Estimated by a model fitted to DFT

Ti3InN (111) [Pm-3m] on top of Ta3AlC2 (0001) [P63/mmc] was studied in ML-estimated r2SCAN+rVV10, where its ideal work of separation (W_sep) equals 4.93 J/m^2.

Cmcm ZrSi(001) on C2/m TaTe2(20-1) was studied in ML-estimated r2SCAN+rVV10, where its ideal work of separation (W_sep) equals 1.05 J/m^2.

Within ML-estimated r2SCAN+rVV10, NdZn (110) [Pm-3m] on top of TiO2 (101) [I41/amd] (remark: this method failed a lab check: work of separation) is found to have an ideal work of separation (W_sep) of 1.91 J/m^2.

PtSn (10-10) [P63/mmc] on top of ZnGeAs2 (110) [I-42d] was studied in ML-estimated r2SCAN+rVV10 (remark: this method failed a lab check: work of separation), where its ideal work of separation (W_sep) equals 1.51 J/m^2.